These calculated values have been blurred a little, so none is exact.

Q: What is the approximate r2SCAN+rVV10 work of interfacial separation for P21/m Bi2In4S9(001) on I-42d ZnGeAs2(110)? A: about 1.30 J m⁻².
The work of interfacial separation for Cmcm TiSi2(010) on R-3 ZnTiO3(10-14) (remark: this method failed a lab check: work of separation), according to approximate r2SCAN+rVV10, is about 1.30 J m⁻².
In this work, the work of interfacial separation for orthorhombic Mo₂C(010) covered by orthorhombic NiGe(001) at the approximate r2SCAN+rVV10 level is 3.53 J m⁻².
Approximate r2SCAN+rVV10 puts the work of interfacial separation for orthorhombic AlGaN₂(010) [wurtzite (10-10)] covered by enargite-type Cu₃PSe₄(110) at about 1.1 J m⁻².
[approximate r2SCAN+rVV10] The work of interfacial separation for rhombohedral Ca₂PI(101̄4) covered by CsCl-type HoHg(110) (remark: this method failed a lab check: work of separation) is 1.15 J m⁻².
The approximate r2SCAN+rVV10 work of interfacial separation for Fm-3m PbTe(100) on Pna21 CdP2(010) is about 0.95 J m⁻².
The approximate r2SCAN+rVV10 prediction for the work of separation (WoS) of W(110) on Zr-ended SrZrO3(101) (orthorhombic perovskite structure) (remark: this method failed a lab check: a work of adhesion's change between two substrates) is about 2.30 J m⁻².
Based on approximate r2SCAN+rVV10, the work of separation (WoS) for a film of Pb(001) on MoSi-ended Mo₃Si(001) is estimated at about 1.7 J m⁻².
